Task: estimate the ML-r²SCAN result for TiTcRhSn (space group No. 216).
Answer: mean acoustic wave velocity 3.71 km/s

Task: estimate the ML-r²SCAN result for TiRhIrGa (space group Pmm2).
Answer: mean acoustic wave velocity 3.11 km/s

Q: What does ML-r²SCAN give for HfNiCo2Ga (space group Imm2)?
A: The mean acoustic wave velocity is 2.80 km/s.

Q: What does ML-r²SCAN give for Sc2AuZn (space group No. 123)?
A: The mean acoustic wave velocity is 2.76 km/s.

Task: estimate the ML-r²SCAN result for Mn6Pt16Y7 (space group No. 225).
Answer: mean acoustic wave velocity 2.44 km/s

Q: What does ML-r²SCAN give for Sr5InGa5 (space group No. 60)?
A: The mean acoustic wave velocity is 2.44 km/s.

Task: estimate the ML-r²SCAN result for LaMg2 (space group No. 74).
Answer: mean acoustic wave velocity 2.42 km/s

Task: estimate the ML-r²SCAN result for WSi7 (space group No. 8).
Answer: mean acoustic wave velocity 5.07 km/s